iron oxide Fe<sub>11</sub>O<sub>16</sub> (space group R-3m) by ML-PBE0 => estimated band gap 1.61 eV
Pb<sub>3</sub>GeSeS<sub>3</sub> (space group R3m) by ML-HSE06 hybrid DFT => estimated band gap 0.70 eV
La<sub>6</sub>Fe<sub>6</sub>S<sub>10</sub>O<sub>5</sub> (space group P2<sub>1</sub>/m) by ML-GW (G0W0 from r²SCAN) => estimated band gap 1.23 eV
BaRa3Mn2B12O24 (space group R-3) by ML-HSE06 hybrid DFT => estimated band gap 4.92 eV